Estimated by a model fitted to DFT

Calculations on the RuO₂(110)–V(110) interface with ML-predicted r²SCAN+rVV10 (remark: this method has passed no lab check, and failed one on pairs that react) yield a work of separation of 5.86 J/m².
With ML-predicted r²SCAN+rVV10, we obtain for Pm-3m YMg(100) on I-42m Cu2CdGeSe4(001) (remark: this method failed a lab check: work of separation) a work of separation of 3.17 J/m².